Approximate values: calculated results with some random noise added.

For O-site N next to Cu in an interstitial position in corundum (Al2O3), the (+/2+) CTL below the CBM expected from approximate HSE is 6.98 eV.
The approximate HSE value of the (0/+) CTL below the CBM for Si on the Hf site next to Si on the Hf site in zircon-type HfSiO4 is 6.09 eV.
Question: For Zn-site Ag next to Zn-site Si in ZnO, what is the (+/2+) CTL below the CBM in approximate HSE? Answer: 2.04 eV.
Property: (+/2+) CTL below the CBM; system: Mg-site Al next to O-site N in MgO; approximate HSE value: 5.73 eV.
Density functional theory with approximate HSE puts the (+/2+) CTL below the CBM for an aluminum–oxygen divacancy in alpha-Al2O3 (No. 167) (remark: the host may rearrange around v_Al–v_O(+2)) at 7.51 eV.
